Surrogate-model predictions (not first-principles results):

[ML-r²SCAN+rVV10 with HSE06 band edges] hexagonal CsCdBr3 [P63/mmc, #194], Li substituting for Cd (LiCd), growth conditions giving the lowest defect formation energy (remark: further charges may be stable): defect formation enthalpy with the Fermi energy at midgap = 0.19 eV
[ML-r²SCAN with hybrid band edges] a-Ga2O3/gallium phosphide interface (remark: a learned potential made the glass; this method failed a lab check): conduction band offset Ec(Ga2O3) − Ec(GaP) = -0.52 eV
[ML-r²SCANh] monoclinic K2Rb6Cu3I5 [P2/m, #10]: enthalpy of formation = -0.99 eV per atom
[ML-r²SCAN] hexagonal ZrMoN2 [P63/mmc, #194], neutral N vacancy (VN), N-rich growth conditions: formation energy E_f = 0.92 eV
[ML-r²SCAN] (310) tetragonal Ta2PdSi surface [P42/nbc, #133]: electron work function = 4.33 eV
[ML-r²SCAN] amorphous Co41Hf37N22 oxide (remark: a learned potential made the glass): εs = 14.8
[ML-r²SCAN] film of RhBi on β-Ga2O3 (-201): interfacial energy = 1.26 J m⁻²
[ML-r²SCAN+U] monoclinic NaGeWO5 [C2/c, #15]: hole mass = 2.89 mₑ
[ML-r²SCAN] (102) tetragonal Ce7AsCO6 surface [I-42m, #121]: surface energy γ = 0.90 J m⁻²
[ML-r²SCAN+D4] (20-1) monoclinic Ge2SnP3 surface [C2/m, #12]: ionisation energy = 5.26 eV
[ML-r²SCAN] orthorhombic PrYCd3Hg3 [Pmmm, #47]: bulk resistivity at room temperature = 26.7 micro-ohm cm
[ML-r²SCAN+U] cubic HgTiCaO4 [F-43m, #216]: K0 = 107 GPa